Calculated results with some random noise added

C on As's site next to In on Ga's site in zinc-blende GaAs in F-43m was studied in approximate HSE06, where its binding energy (positive if they attract) (C_As(-1) + In_Ga(0) → C_As–In_Ga(-1)) equals 0.71 eV.
Within approximate HSE06, the first-neighbour pair formed by the B_Ga substitutional defect and one Mn atom in place of a host Ga atom in wurtzite GaN is found to have a binding energy of the pair in charge state +2 of 0.67 eV.
Within approximate HSE06, silicon substituting for nitrogen beside germanium at a silicon site in beta-Si3N4 in P63/m (remark: Ge_Si–Si_N can rearrange into a lower defect) is found to have an energy released by the reaction Ge_Si(0) + Si_N(+2) + h⁺ → Ge_Si–Si_N(+3) of 2.8 eV.
Within approximate HSE06, F on O's site next to N on O's site in crystalline InGaZnO4, with Ga and Zn ordered in rows is found to have a binding energy (positive if they attract) (F_O(+1) + N_O(-1) → F_O–N_O(0)) of 0.04 eV.
Within approximate HSE06, a complex of the H interstitial and Na on the Zn sublattice at nearest-neighbour separation in wurtzite ZnO (remark: a level of Na_Zn may be missing) is found to have a binding energy, neutral complex from neutral partners of 3.02 eV.
Nb at a Zr site beside F substituting for O in monoclinic ZrO2 was studied in approximate HSE06, where its energy lowering upon pairing, F_O(+1) + Nb_Zr(-1) → F_O–Nb_Zr(0) equals 0.34 eV.
Within approximate HSE06, the nearest-neighbour configuration of N occupying one O site and W at a site normally held by In in bixbyite In2O3 is found to have a neutral binding energy of 2.56 eV.
The nearest-neighbour configuration of Ga at a site normally held by Al and one S atom in place of a host N atom in wurtzite AlN in P63mc was studied in approximate HSE06, where its binding energy (positive if they attract) (Ga_Al(0) + S_N(+1) → Ga_Al–S_N(+1)) equals 0.04 eV.
Substitutional phosphorus on the silicon sublattice paired with a carbon vacancy in 4H-SiC in P63mc was studied in approximate HSE06, where its binding energy (positive if they attract) (P_Si(+1) + v_C(+1) → P_Si–v_C(+2)) equals 0.12 eV.
Within approximate HSE06, S on Si's site next to Se on Si's site in diamond cubic Si is found to have a reaction energy gain for S_Si(+1) + Se_Si(0) → S_Si–Se_Si(+1) of 2.51 eV.
The Na_Sr substitutional defect in the first coordination shell of an empty O lattice site in tetragonal SrTiO3 was studied in approximate HSE06 (remark: sensitive to the host's soft mode; the perfect host can distort, which the reference lacks), where its neutral-state association energy equals 2.73 eV.
Within approximate HSE06, a F atom occupying an O site next to a V_Al vacancy in alpha-Al2O3 in R-3c (remark: v_Al can rearrange into a lower defect) is found to have a binding energy associated with F_O(+1) + v_Al(-2) → F_O–v_Al(-1) of 1.77 eV.
The nearest-neighbour pair of Sc occupying one Mg site and B at a site normally held by Mg in rock-salt MgO was studied in approximate HSE06, where its charge-conserving binding energy for B_Mg(-1) + Sc_Mg(0) → B_Mg–Sc_Mg(-1) equals 1.26 eV.
Within approximate HSE06, a single P atom replacing Si with F at a site normally held by O as its nearest neighbour in HfSiO4 in I41/amd is found to have a complex binding energy with E_F at the valence band's top of -1.36 eV.
Within approximate HSE06, Be at a site normally held by B and Si occupying one As site on neighbouring sites in zinc-blende BAs is found to have a complex binding energy for total charge 0 of 0.38 eV.
Within approximate HSE06, a complex of the Sn-on-Ga substitution and one N atom in place of a host O atom at nearest-neighbour separation in monoclinic Ga2O3 is found to have a complex binding energy for total charge +2 of -0.63 eV.
The nearest-neighbour pair of the H_i defect and the Ti-on-Hf substitution in ferroelectric orthorhombic HfO2 was studied in approximate HSE06, where its binding energy (positive if they attract) (Ti_Hf(0) + H_i(+1) → Ti_Hf–H_i(+1)) equals 0.24 eV.
The 1NN complex of Cd on the In sublattice with the P-on-In substitution in zinc-blende InP was studied in approximate HSE06, where its equilibrium binding energy at the conduction band's bottom equals 0.35 eV.
B on Si's site next to Ge on Si's site in α-quartz SiO2 was studied in approximate HSE06, where its binding energy associated with B_Si(-1) + Ge_Si(0) → B_Si–Ge_Si(-1) equals 0.11 eV.
Within approximate HSE06, C on O's site next to Ta on Hf's site in HfZrO4 in Pc (an ordered alloy) (remark: some electrons of C_O–Ta_Hf(-5) may be the host's own; some electrons of Ta_Hf(-3) may be the host's own) is found to have a binding energy associated with C_O(-2) + Ta_Hf(-3) → C_O–Ta_Hf(-5) of -0.11 eV.
Within approximate HSE06, C on B's site next to N on B's site in bulk hexagonal BN (remark: some electrons of C_B–N_B(-2) may be the host's own; the host may rearrange around N_B(-1)) is found to have a stabilization energy of the pair in C_B(-1) + N_B(-1) → C_B–N_B(-2) of 2.02 eV.
Within approximate HSE06, Ag in place of one Zn atom next to a missing Zn atom in zinc-blende ZnS (remark: the host may rearrange around Ag_Zn–v_Zn(0); Ag_Zn–v_Zn can rearrange into a lower defect) is found to have a binding energy associated with Ag_Zn(0) + v_Zn(0) → Ag_Zn–v_Zn(0) of 0.74 eV.
Within approximate HSE06, Mg on the Al sublattice adjacent to Ca occupying one La site in rhombohedral LaAlO3 in R-3c is found to have a binding energy associated with Ca_La(0) + Mg_Al(0) → Ca_La–Mg_Al(0) of 0.93 eV.
Within approximate HSE06, a complex of Ga replacing a Ge atom and N substituting for O in rutile GeO2 in P42/mnm (remark: Ga_Ge–N_O(+4) may not be converged; the host may rearrange around N_O(+4)) is found to have a binding energy (positive if they attract) (Ga_Ge(0) + N_O(+4) → Ga_Ge–N_O(+4)) of 3.44 eV.